1. BeGeO3 (space group R3c): ML-r2SCAN hole mass 2.2 m_e
2. Be10O7N2 (space group P-1): ML-r2SCAN hole mass 2.1 m_e
3. a-Ta0.56Hf0.34Zr0.1Ox: ML-r2SCAN+rVV10 (remark: a learned potential made the glass) formation energy -3.3 eV/atom
4. Y in Al at 900 K: ML-r2SCAN free energy of segregation to grain boundaries -0.9 eV
5. amorphous Sn0.8Tm0.2O1.9 deposited on 4H-SiC: ML-r2SCAN with hybrid band edges (remark: a learned potential made the glass; this method failed a lab check; 4f levels left out) electron barrier -1.7 eV
6. Sn5Cu4S (space group Pmmn), (100) facet: ML-r2SCAN surface energy 0.5 J/m²
7. Al2MnTiO6 (space group Cmce): ML-HSE06 predicted band gap 3.2 eV
8. Sn14InMn2Hf17 (space group I-42m), (010) facet: ML-r2SCAN surface energy 1.4 J/m²
9. In2CuLiO4 (space group P-3m1), Pd substituting for In (PdIn): an ML model of the study of a defect (r2SCAN, against HSE06's band edges) (remark: further charges may be stable) defect's formation energy in mid-gap, under the growth that favours it 1.1 eV
10. KP3S5 (space group P2_1/c): ML-r2SCAN+rVV10 hole mass 3.2 m_e
11. tetragonal Si3Ge(110) [diamond structure (100)] on a tetragonal BaTe2(101) substrate: ML-r2SCAN+rVV10 with HSE06 band edges valence offset (film less substrate) -0.1 eV
12. InCaLiF6 (space group P2_1/c), (102) facet: ML-r2SCAN surface energy 0.6 J/m²
13. Sn (space group I4_1/amd), dilute-limit Nb incorporation: ML-r2SCAN heat of solution from its element 1.6 eV
14. monolayer InSe on TaN(110): ML-r2SCAN+rVV10 unrelaxed work of separation 4.0 J/m²
15. Bi/Ga2AsP(001): ML-r2SCAN interface energy 0.7 J/m²
16. amorphous Al72P11Nb17: ML-r2SCAN (remark: a learned potential made the glass; the modulus is about 15% above a fully relaxed glass's) Young's modulus 123 GPa